Within ML-DFT-r2SCAN, monoclinic Np3ZnRb2O12 in C2/m is found to have an electronic permittivity of 4.13.